Estimates, from a fitted model

Columns: ML-estimated lattice constant c [Angstrom]; ML-estimated volume per atom [Å³ per atom]; ML-estimated room-temperature thermal conductivity [W/(m K)]; ML-estimated compression modulus [GPa]
rhombohedral CaMg2Ir9 intermetallic (R-3m), 14.8 15.88 17.4 219
trigonal CsTa3S2O12 (P-3m1), 10.6 15.26 2.29 56
KAs2Ir2 (I4/mmm), 13.1 21.0 11.3 55
tetragonal Ge2IO (P4_32_12), 10.7 25.3 1.81 22.7
tetragonal KSbClF3 (I-42m), 9.9 20.4 0.74 17.3
hexagonal Co0.06Fe0.94Sn intermetallic (P6/mmm), 5.2 17.79 7.0 87
tetragonal iridium cobalt oxide (Ir0.85Co0.15O2) (P4_2/mnm), 4.67 10.57 60 280